Approximate values from a learned model for possibly hypothetical materials:

When the N_O defect in GaPO4 (Cmcm, No. 63) is calculated with ML-DFT-HSE06 (remark: further charges may be stable), the (0/-1) acceptor level above the valence band is 2.33 eV. When the Li_Zn defect in Cu2ZnSnSe4 (I-4, No. 82) is calculated with ML-DFT-HSE06 (remark: further charges may be stable), the (0/-1) acceptor level above the valence band is 0.04 eV.